Estimates, from a fitted model

Columns: ML-estimated phonon thermal conductivity [W/(m K)]; ML-estimated Debye temperature [kelvin]; ML-estimated average atomic volume [Å³]; ML-estimated bulk modulus K [GPa]; ML-estimated enthalpy of formation from the elements [eV/atom]
ScZnSb is 5.0, 312, 20.9, 68, -0.69
Pr₂H₆Rh is 5.2, 349, 11.16, 73, -0.63
YbZn2Bi2 is 2.15, 164, 27.3, 46.0, -0.41
K0.992Lu1.096Gd0.03V0.8Zn1.2 is 2.90, 163, 29.0, 24.7, -0.08
CuIn₀.₄₂Al₀.₅₈Te₂ (I4̄2d, #122) is 4.22, 213, 28.0, 48.2, -0.41
GdPZn is 4.27, 339, 19.83, 81, -1.1
Nb0.92Bi0.75Sb0.25 is 4.28, 242, 22.2, 105, -0.18
SrGe₂P₂ is 4.73, 345, 22.9, 59, -0.57
Ca0.95Ba0.05TiO3 is 3.48, 618, 11.33, 174, -3.5
LiGaMnSe₃ is 3.24, 233, 23.8, 42.4, -1.0
Ni₂HgSnTe₄ (I4̄2m, #121) is 1.01, 163, 25.5, 47.4, -0.22
NbRuSn is 5.2, 290, 18.61, 168, -0.30
TiClBi is 2.35, 180, 24.1, 43.9, -1.0
SrBe₂Sb₂ is 7.3, 297, 23.3, 54, -0.46
SiAsP3 is 8.2, 346, 19.57, 40.9, -0.15
Eu0.864Sr0.096Fe4Sb11.94 is 1.59, 283, 22.6, 87, -0.21
Ce₂Re₃Ge₅ is 4.07, 268, 18.53, 139, -0.50
Rb₂Nb₆S₆ is 4.22, 264, 21.9, 54, -1.1
TaIn₂Mo₆Se₈S₂ is 2.31, 211, 21.8, 48.3, -0.66
EuCu₁.₇₆As₁.₈₄P₀.₁₆ is 1.94, 234, 18.67, 64, -0.69
DyTeI is 1.56, 145, 37.7, 21.6, -1.6
Ca₀.₇₈₄Sr₀.₁₉₆Fe₄Sb₁₂.₀₈ is 1.55, 292, 22.6, 88, -0.19
RuGe₀.₃Sb₂Te₀.₇ (Im3̄, #204) is 1.70, 259, 23.3, 89, -0.29
FeGe2Te is 2.97, 272, 19.35, 69, -0.14